* KNaCu6S4 (potassium sodium copper sulfide) (space group #8): ML-r2SCAN valence-band hole effective mass 0.8 m₀
* C10H9I2N3O5 (space group #2): ML-r2SCAN+rVV10 valence-band hole effective mass 5 m₀
* SrSc2IrO6 (strontium scandium iridium oxide) (space group #14): ML-r2SCAN valence-band hole effective mass 5 m₀
* Ba6Sn7S20 (barium tin sulfide) (space group #15): ML-r2SCAN+rVV10 valence-band hole effective mass 4 m₀